{"compound": "HoHg(110) (Pm3̄m) on SrMg₂N₂(101̄1) (P3̄m1)", "method": "ML-r2SCAN+rVV10 with HSE06 band edges", "remark": "this method failed a lab check; 4f levels left out", "barrier height ΦBn [eV]": 0.94}
{"compound": "Ta₂B(101) (I4/mcm) on MgSe(100) (Fm3̄m)", "method": "ML-r2SCAN+rVV10 with HSE06 band edges", "remark": "this method failed a lab check", "barrier height ΦBn [eV]": 0.31}
{"compound": "B₁₃C₂(0001) (R3̄m) on BaSi₂O₅(100) (Pnma)", "method": "ML-r2SCAN+rVV10 with HSE06 band edges", "remark": "this method failed a lab check", "barrier height ΦBn [eV]": 3.07}
{"compound": "CaAg(001) (Cmcm) on Ge₃N₄(101̄0) (P31c)", "method": "ML-r2SCAN+rVV10 with HSE06 band edges", "remark": "this method failed a lab check", "barrier height ΦBn [eV]": 1.44}
{"compound": "Au(100) (Fm3̄m) on ZnGa₂O₄(111) (Fd3̄m)", "method": "ML-r2SCAN+rVV10 with HSE06 band edges", "remark": "this method failed a lab check", "barrier height ΦBn [eV]": 2.17}
{"compound": "P-3m1 HfTe2(0001) on Fm-3m CaO(100)", "method": "ML-r2SCAN+rVV10 with HSE06 band edges", "remark": "this method failed a lab check", "barrier height ΦBn [eV]": 4.37}
{"compound": "PtSi(100) (Pnma) on Rb₂O(111) (Fm3̄m), coincidence cell 3", "method": "ML-r2SCAN+rVV10 with HSE06 band edges", "remark": "this method failed a lab check", "barrier height ΦBn [eV]": 2.08}
{"compound": "Pnma Cr3C2(001) on Pnma SrZnO2(101)", "method": "ML-r2SCAN+rVV10 with HSE06 band edges", "remark": "this method failed a lab check", "barrier height ΦBn [eV]": 0.61}
{"compound": "CrB(010) (Cmcm) on CaZrO₃(010) (Pnma)", "method": "ML-r2SCAN+rVV10 with HSE06 band edges", "remark": "this method failed a lab check", "barrier height ΦBn [eV]": 2.16}
{"compound": "MnPt(110) (P4/mmm) on Bi₂O₂S(110) (Pnnm), coincidence cell 2", "method": "ML-r2SCAN+rVV10 with HSE06 band edges", "remark": "this method failed a lab check", "barrier height ΦBn [eV]": -0.36}
{"compound": "Pd₃Sn(100) (Pm3̄m) on AgLaOS(001) (P4/nmm)", "method": "ML-r2SCAN+rVV10 with HSE06 band edges", "remark": "this method failed a lab check", "barrier height ΦBn [eV]": 1.52}
{"compound": "MgB₂(101̄0) (P6/mmm) on Ag₃PS₄(010) (Pmn2₁)", "method": "ML-r2SCAN+rVV10 with HSE06 band edges", "remark": "this method failed a lab check", "barrier height ΦBn [eV]": 1.27}
{"compound": "NiAl(111) (Pm3̄m) on BaTiO₃(112̄0) (R3m)", "method": "ML-r2SCAN+rVV10 with HSE06 band edges", "remark": "this method failed a lab check", "barrier height ΦBn [eV]": 0.20}
{"compound": "Pm-3m VRh3(111) on Cmce FeSi2(110), fit 2", "method": "ML-r2SCAN+rVV10 with HSE06 band edges", "remark": "this method failed a lab check", "barrier height ΦBn [eV]": 1.11}
{"compound": "MnPt(001) (P4/mmm) on SrHfO₃(010) (Pnma)", "method": "ML-r2SCAN+rVV10 with HSE06 band edges", "remark": "this method failed a lab check", "barrier height ΦBn [eV]": 1.82}
{"compound": "W(110) (Im3̄m) on InGaP₂(112) (P4̄m2) [zincblende (110)]", "method": "ML-r2SCAN+rVV10 with HSE06 band edges", "remark": "this method failed a lab check", "barrier height ΦBn [eV]": 0.52}
{"compound": "HfSiS(001) (P4/nmm) on ZrO₂(111) (Fm3̄m)", "method": "ML-r2SCAN+rVV10 with HSE06 band edges", "remark": "this method failed a lab check", "barrier height ΦBn [eV]": 1.60}
{"compound": "Au(111) (Fm3̄m) on TiPtGe(110) (F4̄3m)", "method": "ML-r2SCAN+rVV10 with HSE06 band edges", "remark": "this method failed a lab check", "barrier height ΦBn [eV]": 1.01}
{"compound": "V₃S(110) (I4̄2m) on Ca₄As₂O(101) (I4/mmm)", "method": "ML-r2SCAN+rVV10 with HSE06 band edges", "remark": "this method failed a lab check", "barrier height ΦBn [eV]": 0.58}
{"compound": "Ni₂Ge(001) (Pnma) on Sc₄C₃(100) (I4̄3d)", "method": "ML-r2SCAN+rVV10 with HSE06 band edges", "remark": "this method failed a lab check", "barrier height ΦBn [eV]": 0.83}
{"compound": "YSi₂(103) (I4₁/amd) on GaN(101̄0) (P6₃mc)", "method": "ML-r2SCAN+rVV10 with HSE06 band edges", "remark": "this method failed a lab check", "barrier height ΦBn [eV]": 0.93}
{"compound": "Pt₂Si(100) (I4/mmm) on SrSe(100) (Fm3̄m)", "method": "ML-r2SCAN+rVV10 with HSE06 band edges", "remark": "this method failed a lab check", "barrier height ΦBn [eV]": 1.21}
{"compound": "Nb(110) (Im3̄m) on ZnSe(111)A (F4̄3m)", "method": "ML-r2SCAN+rVV10 with HSE06 band edges", "remark": "this method failed a lab check", "barrier height ΦBn [eV]": 0.76}
{"compound": "P63/mmc Pt2Si3(0001) on P63mc GaN(11-20), fit 2", "method": "ML-r2SCAN+rVV10 with HSE06 band edges", "remark": "this method failed a lab check", "barrier height ΦBn [eV]": 0.94}